Machine-learning estimates (not calculations).

When W(110) on LaAlO3(11−20) (rhombohedral perovskite structure) is calculated with ML-r2SCAN+rVV10 (remark: this method failed a lab check), the work of separation W_sep is 1.88 J/m².

We ran ML-r2SCAN on a Sr3Ir gate electrode on HfO2, with 4.5 interfacial O atoms per nm² (remark: a learned potential made the glass; this method failed a lab check) and found that its effective work function (EWF) is 3.35 eV.

We ran ML-r2SCAN on As2Te3 (diarsenic tritelluride) [Pnma, no. 62] (remark: without LO-TO splitting) and found that its ω_max(Γ) is 220 1/cm.

When V_Al in AlGa2Sb3 [Cc, no. 9] (under the most favorable growth conditions for the defect) is calculated with ML-r2SCAN+rVV10 with HSE06 band edges (remark: further charges may be stable), the formation energy (E_F = E_g/2) is 1.72 eV.

We ran ML-r2SCAN on a ReBa gate electrode on HfO2 (remark: a learned potential made the glass; this method failed a lab check) and found that its effective work function (EWF) is 3.28 eV.

When Na2LiBi [P63/mmc, no. 194] is calculated with ML-r2SCAN+rVV10, the CBM effective mass is 0.089 m0.

When a dilute Co dopant in Zr (zirconium) [P63/mmc, no. 194] is calculated with ML-r2SCAN, the ΔH_sol (elemental solute reference) is 1.00 eV.

When SrCaZnSi3 [Fmmm, no. 69] is calculated with ML-r2SCAN, the ΔH_f is -0.48 eV per atom.

We ran an ML model of a dielectric-dependent hybrid with spin–orbit coupling on the NaSbO3–Ag0.5Na0.5NbO3 heterointerface, (001) orientation, at the in-plane lattice constant of SrTiO3 (remark: this method failed a lab check) and found that its ΔE_c (second layer relative to the first layer) is 0.63 eV.

We ran ML-r2SCAN+rVV10 on Li2ThBTe3Se2 [Fddd] and found that its m_h* is 0.50 m0.

We ran ML-HSE06 with spin–orbit coupling on the AlSb0.0625As0.9375–Al0.4375In0.5625As heterointerface, (001) orientation, at the in-plane lattice constant of GaSb (remark: this method failed a lab check) and found that its ΔE_v (first layer relative to the second layer) is -0.01 eV.

We ran ML-r2SCAN with HSE06 band edges on Ga_Sn in foordite (tin niobate) (remark: further charges may be stable) and found that its (0/-) level relative to the valence band maximum is 1.33 eV.

We ran ML-r2SCAN on Mg5NiGa4 [P4/mmm, no. 123] and found that its shear modulus G is 21.3 GPa.

We ran ML-r2SCAN+rVV10 on the Fe (110)–monolayer WS2 interface and found that its unrelaxed separation energy per unit area is 1.38 J/m².

When a Ca6Bi6Pd5Au4(106) slab [I212121, no. 24] is calculated with ML-r2SCAN+rVV10, the work function Φ is 3.84 eV.

We ran ML-r2SCAN+rVV10 on Cs5Ag2Te2Pt6S9 [R-3m, no. 166] and found that its m_h* is 2.39 m0.

We ran ML-r2SCAN+rVV10 on amorphous Pt58Si42 oxynitride with 63% N (remark: a learned potential made the glass) and found that its gravimetric density is 7.17 g/cc.

We ran ML-r2SCAN on Tc2FeSi [Pmn21, no. 31] and found that its estimated E_g is 0.00 eV.

When FrMoS2 [P63/mmc, no. 194] is calculated with ML-r2SCAN, the B_0 is 66 GPa.

When ErSi on H-terminated diamond(001) is calculated with ML-r2SCAN, the areal energy density of the interface is 1.54 J/m².

When bilayer PtBr4 is calculated with ML-r2SCAN+rVV10 (remark: this method failed a lab check), the ideal work of separation is 0.235 J/m².

We ran ML-HSE06 on H_i in pyrite-type platinum diarsenide (remark: further charges may be stable) and found that its (+/0) level relative to the valence band maximum is 0.60 eV.

When KCrO2 (potassium chromite) [P2/c, no. 13] is calculated with ML-r2SCAN+U (remark: without LO-TO splitting), the ω_max(Γ) is 586 1/cm.

When Te_Sb in La3SbO3 [C2/m, no. 12] (under the most favorable growth conditions for the defect) is calculated with ML-r2SCAN with HSE06 band edges (remark: further charges may be stable), the formation energy (E_F = E_g/2) is 0.43 eV.

We ran ML-r2SCAN on Ge and Ti on each other's sites in Ti2Ge [I4/mcm] (charge: 0) and found that its defect formation energy E_form of a closely spaced antisite pair is 3.74 eV.

We ran ML-HSE06 on K2AuAlCl6 [C2] and found that its estimated E_g is 5.08 eV.

When MoN (11-20) (P63mc) deposited on Ho (0001) (P63/mmc) is calculated with ML-r2SCAN+rVV10 (remark: this method failed a lab check), the work of separation W_sep is 4.03 J/m².

We ran ML-r2SCAN on BaHfN2 [R-3m, no. 166] (remark: without LO-TO splitting) and found that its ω_max(Γ) is 580 1/cm.

When the (100) surface of V4Co5Sb5 [I-4] is calculated with ML-r2SCAN, the specific surface energy is 1.79 J/m².

When NaTa0.5Nb0.5O3/KTaO3 on SrTiO3(001) is calculated with an ML model of a dielectric-dependent hybrid with spin–orbit coupling (remark: this method failed a lab check), the ΔE_c (second layer relative to the first layer) is -0.06 eV.

When Mg_Ga in InGaO3 [R-3, no. 148] is calculated with ML-HSE06 (remark: further charges may be stable), the (+/0) level relative to the valence band maximum is 0.31 eV.

We ran ML-r2SCAN on Ti2Ta2Si3O [R-3m] and found that its ΔH_f is -1.03 eV per atom.